According to ML-DFT (r2SCAN), the Sr-Ir-V compound Sr$_{3}$Ir$_{7}$V$_{2}$ [R$\bar{3}$m] has a shear elastic modulus of 63 GPa.
At the ML-DFT (r2SCAN) level, Ba$_{3}$Ni$_{4}$Cu$_{2}$P$_{6}$ (barium nickel copper phosphide) [Immm] shows a shear elastic modulus of 38.5 GPa.
At the ML-DFT (PBEsol) level, CePaTePd$_{4}$Se [C2/m] shows a shear elastic modulus of 26.2 GPa.
According to ML-r2SCAN+rVV10, Ca$_{3}$GeSnO$_{5}$ [P$\bar{3}$1m] has a shear elastic modulus of 39.0 GPa.
At the ML-r2SCAN+U level, Ca$_{7}$Cr$_{7}$CoF$_{39}$ (calcium chromium cobalt fluoride) [P2$_{1}$] shows a shear elastic modulus of 25.5 GPa.
At the ML-DFT (r2SCAN) level, the Cu-Au-Zn compound Cu$_{3}$Au$_{2}$Zn$_{6}$ [Imm2] shows a shear elastic modulus of 34.0 GPa.
According to ML-DFT (r2SCAN), Ni4PdPt [Pmm2] has a shear elastic modulus of 82 GPa.
According to ML-DFT (r2SCAN), the Ti-La-Ru compound Ti$_{5}$LaRu$_{4}$ [P4/mmm] has a shear elastic modulus of 75 GPa.